Machine-learning estimates, not calculations

Calculations on an interstitial Cu atom adjacent to an interstitial Cu atom in baddeleyite-type HfO2 with ML-estimated HSE06 yield a binding energy (positive if they attract) (Fermi level at mid-gap) of 0.14 eV.